To the reader: each result here is what a machine-learned model estimates the named functional would give, not a calculation or measurement. Some random noise has been added.

If you need the pairing energy (neutral pair from neutral constituents, positive means attraction) for the O_P-Te_P complex in 3C-GaP, surrogate HSE06 gives about 0.4 eV.
We consider vanadium in an interstitial position paired with an Al dopant on a Cd site in cubic cadmium(II) telluride, for which the surrogate HSE06 E_b for neutral defects (positive = bound) is 0.4 eV.
We report the surrogate HSE06 association energy (neutral pair from neutral constituents, energy released on pairing) for a vacancy of Al next to Cl on O's site in theta-Al2O3 (C2/m) as about 7.2 eV.
Within the surrogate r2SCAN approximation, the segregation energy per dopant atom for substitutional C on the Si site located at the silicon(110)/rhenium boundary (remark: an idealized interface) takes the value -0.62 eV.
For a system consisting of the defect in elemental silicon-I made by adding an extra vanadium atom between lattice sites to a vacancy whose nearest neighbours include four Ga, the surrogate HSE06 attachment energy (one extra neutral interstitial joining a neutral cluster, positive if bound) is 2.1 eV.
The surrogate HSE06 full dissociation energy (cost of separating the cluster into a vacancy and individual dopants, all neutral) for a monovacancy with one Zn and two C substituted in its first shell in diamond-cubic Ge (Fd$\bar{3}$m, #227) is 1.2 eV.
The surrogate r2SCAN value of the relaxed interfacial work of separation for cobalt aluminide (110)/Ta-terminated tantalum nitride (10-11) (tungsten carbide type) with a sheet density of 4.4e14 N atoms per cm² between film and substrate (remark: not checked against measurements) is 2.37 J/m².
Applied to a titanium–ruthenium defect pair (Ti_i–Ru_B) in zinc blende BN, surrogate HSE06 gives the binding energy (positive if they attract) (between neutral defects) as 1.2 eV.
For the complex formed by a substitutional tin atom and a substitutional manganese atom in diamond (C), the pairing energy (energy released on pairing) for neutral defects at the surrogate HSE06 level of theory is about 2.2 eV.
Evaluating the impurity-modified work of separation for the silver(001)-on-Si-terminated A15-type trivanadium silicide (111) interface carrying H at an areal density of 10.6 nm^-2 (remark: this method has passed no lab check, and failed one on pairs that react) with surrogate r²SCAN+rVV10 gives about 1.5 J/m².
Property: stepwise interstitial binding energy; system: a single N interstitial bound to a dopant-vacancy complex of composition SnV in diamond-cubic germanium (remark: all defects neutral); surrogate HSE06 value: about 3.2 eV.
Surrogate r2SCAN predicts the bulk-to-interface segregation energy for a single Ag interstitial sitting between the ScCu (relaxed from COD 1523972) film and the silicon(001) surface (remark: an idealized interface) to be -2.4 eV.
The surrogate HSE06 prediction for the binding energy for neutral defects (isolated defects minus complex) of the complex formed by Al replacing Ti and interstitial Sc in anatase titanium dioxide (I41/amd, No. 141) is about 3.81 eV.
For the pair binding energy (neutral defects, isolated defects minus complex) of vanadium at an interstitial site adjacent to a substitutional As impurity in diamond cubic silicon (Fd3̄m, no. 227), surrogate HSE06 yields 0.2 eV.
Entry for a nearest-neighbor Nb_Ge–Cr_i pair in diamond-cubic Ge (No. 227): surrogate HSE06 E_bind (positive means attraction) for neutral pair from neutral constituents = about 1.93 eV.
Estimated trapping energy (energy released when the neutral cluster binds one more neutral interstitial) for one Co atom in an interstitial position bound to a monovacancy with one S substituted in its first shell in diamond cubic Si (Fd-3m) (surrogate HSE06): 3.51 eV.
